Rough figures, taken from calculations and perturbed at random

approximate HSE06 run on α-Al2O3, Ca at a site normally held by Al as a nearest neighbour of substitutional C on the Al site finished: binding energy (Fermi level at mid-gap) = 1.21 eV
approximate HSE06 run on monoclinic HfO2 (P21/c), fluorine substituting for oxygen paired with niobium replacing a hafnium atom finished: complex binding energy for total charge +2 = -0.45 eV